# Estimates from a network trained on simulations for known or invented materials

At the ML-r²SCAN shifted to the HSE06 gap level, Be2Al12ZnS21 (P-3m1, no. 164) shows a predicted onset above band gap of 0.784 eV.
At the ML-r²SCAN level, YNi4In6 (Cmc21) shows a net moment of 0.000 μB/atom.
According to ML-r²SCAN, MgHf2Ir3 (P4/mmm, no. 123) (remark: probably metallic, and in good metals electrons carry most of the heat) has a minimum lattice thermal conductivity of 0.747 W/(m K).
According to ML-r²SCAN, Mn3Fe3Ge2 (P-6m2, no. 187) has a permittivity at 633 nm (ε2) of 22.2.
At the ML-r²SCAN level, NbNi4Rh (Cm, no. 8) shows an absorption of a small sphere in water (700 to 1350 nm) of 3.20 μm²/μm³.
At the ML-r²SCAN level, Au7Ta5 (C2/m, no. 12) shows a resistivity times mean free path of 16.8 ×10⁻¹⁶ Ω m².
According to ML-r²SCAN, Ca5InV4 (P4/mmm, no. 123) has an interband ε2 (1.25 eV) of 22.0.
According to ML-r²SCAN+U, TlFeAlF6 (C2) has a mean phonon frequency of 273 cm-1.